| Crystal | Symmetry | Case | Theory | Ionization energy [eV] |
|---|---|---|---|---|
| LaGa7O12 | P-1 | (01-1) surface, from the bulk band edges | ML-DFT-r2SCAN | 7.50 |